Machine-learning estimates, not calculations

At the surrogate r²SCAN+rVV10 level, Pm-3m TmIn3(100) on Pa-3 ZnSe2(100) (remark: this method failed a lab check: work of separation) shows a work per unit area to separate the interface into two free surfaces of 2.25 J/m^2.